A fitted model's guesses for possibly hypothetical materials (not simulated directly):

When melt-quenched amorphous Al–Ge–S (23 at.% Al, 14 at.% Ge and 63 at.% S) is calculated with ML-r2SCAN+D3 (remark: a learned potential made the glass), the estimated Eg (without band tails) is 2.57 eV. When Ir (100)/1L-MoSSe (S side down) is calculated with ML-r2SCAN+rVV10, the work of separation without relaxation is 1.89 J m⁻². When melt-quenched amorphous Ga–Al–As–Te (23 at.% Ga, 11 at.% Al, 26 at.% As and 40 at.% Te) is calculated with an ML model of a learned potential, the mass density is 4.91 g/cm³. When CuZn (110)/1L-PtTe2 is calculated with ML-r2SCAN+rVV10, the work of separation without relaxation is 0.96 J m⁻². When melt-quenched amorphous YSiZrLaOx (Y:Si:Zr:La = 38:33:20:9) is calculated with ML-r2SCAN+rVV10 (remark: a learned potential made the glass), the formation energy is -3.54 eV atom⁻¹. When the (100) surface of Hf3CBi2 (space group Immm) is calculated with ML-r²SCAN, the WF is 3.99 eV. We ran ML-HSE06 on CoBiTeO6 (space group P-31c) and found that its clamped-ion dielectric permittivity ε(∞) is 5.00. When melt-quenched amorphous In-Ga-Zn-O (cation ratio In:Ga:Zn = 54:32:14) is calculated with ML-r2SCAN+rVV10 (remark: a learned potential made the glass), the formation energy is -1.82 eV atom⁻¹. When the (010) surface of PdNb2C3 (space group Immm) is calculated with ML-r²SCAN, the WF is 4.13 eV. We ran ML-r2SCAN+rVV10 on melt-quenched amorphous AlTaOx (Al:Ta = 61:39) (remark: a learned potential made the glass) and found that its formation energy is -3.12 eV atom⁻¹. When CuAl (001) on In2Si2O7 (010) is calculated with ML-r2SCAN+rVV10 with HSE06 band edges (remark: this method failed a lab check), the Ec − EF at the interface is 0.65 eV. We ran ML-r2SCAN+rVV10 on Mg4Se3S (space group P6_3/mmc) (remark: without LO-TO splitting) and found that its top zone-centre optical mode is 371 cm-1. We ran ML-r2SCAN+D4 on Bi7Nb4Sb (space group Imm2) and found that its elastic shear modulus is 54 GPa. When the (113) surface of Ba2MoN3 (space group Cmce) is calculated with an ML model of the study of adsorption in HSE06+D4 (starting from r2SCAN's structures), the energy change on hydrogen adsorption using the HSE06 hybrid functional with Grimme's D4 dispersion is -0.79 eV. When CoAcSrO4 (space group Aem2) is calculated with ML-r2SCAN+U, the average electron effective mass is 0.64 m0. When MgHg3Te4 (space group I-42m) is calculated with ML-r²SCAN, the estimated Eg is 0.37 eV. We ran ML-r2SCAN+rVV10 with HSE06 band edges on a La-for-Sr substitution in Sr3Ba3Sb2N2 (space group P6_3/mmc) (remark: further charges may be stable) and found that its E(+/0) - E_VBM is 1.34 eV. We ran ML-r²SCAN on La12Pt6Se25 (space group C2) and found that its average electron effective mass is 0.97 m0. We ran ML-r²SCAN on the (101) surface plane of GaSr2 (space group Pnma) and found that its WF is 2.61 eV. When Al4SbAsP2 (space group Pmn21) is calculated with ML-r2SCAN+rVV10, the elastic shear modulus is 43.8 GPa. When the interface between a-B2Sr2O5 and 1L-WS2 is calculated with ML-r2SCAN with hybrid band edges (remark: a learned potential made the glass; this method failed a lab check), the conduction band offset (CBO, B2Sr2O5 relative to WS2) is 3.38 eV. When ZrLa2N2Te2 (space group I4/mmm) is calculated with ML-r2SCANh, the εs is 38.9. When a neutral Se vacancy in GaYLaGeSe8 (space group C2/m) (in the selenium-rich limit) is calculated with ML-r2SCAN+D4, the E_form is 0.16 eV. We ran ML-r2SCAN+rVV10 on melt-quenched amorphous As–Se (27 at.% As and 73 at.% Se) (remark: a learned potential made the glass) and found that its mass density is 4.35 g/cm³.